Machine-learning estimates, not calculations

formula, functional, remark, W_sep [J m⁻²]
I4/m Hf5Te4(110) on Fm-3m BaO(100), estimated r²SCAN+rVV10, this method failed a lab check: work of separation, 1
CuInS2(110)/AgAuF4(110), estimated r²SCAN+rVV10, -, 0.9
CoAl(110)/IrO2(100), estimated r²SCAN+rVV10, -, 3.5
I4/mmm TiAl3(001) on Pm-3m YbHg(110), estimated r²SCAN+rVV10, -, 2.3
P6/mmm TaB2(10-12) on R-3m RbLuO2(10-14), estimated r²SCAN+rVV10, this method failed a lab check: work of separation, 1.2
P42/mnm RuO2(101) on Fm-3m NbC(100), estimated r²SCAN+rVV10, -, 1.6
NiSi2(110)/SrBi2Ta2O9(100), estimated r²SCAN+rVV10, this method failed a lab check: work of separation, 1.6
Cmcm TaB(111) on P4/mmm PdHg(110), estimated r²SCAN+rVV10, -, 2.8
Pm-3m VTc(100) on P4/mmm MnAl(001), estimated r²SCAN+rVV10, -, 4.9
P63/mmc Tc(10-10) on Pnma Co2Si(101), estimated r²SCAN+rVV10, -, 5.3
V3B2(100)/Pt(110), estimated r²SCAN+rVV10, -, 6.2
YB4(001)/WSi2(001), estimated r²SCAN+rVV10, -, 3.3
PdGe(101)/BaH2(011), estimated r²SCAN+rVV10, this method failed a lab check: work of separation, 1.3
LaRh(010)/ZrW2(110), estimated r²SCAN+rVV10, -, 2.8
P-6m2 WC(11-20) on P-6m2 GaSe(0001), estimated r²SCAN+rVV10, this method failed a lab check: work of separation, 0.8
Al(001) deposited on MoO2(010), estimated r²SCAN+rVV10, "this method has passed no lab check, and failed one on pairs that react", 2.6